# ML estimates for known or invented materials (not calculations)

Within ML-HSE, monoclinic I1 Li5 O6 (P2_1/c) is found to have an estimated bandgap energy of 4.72 eV.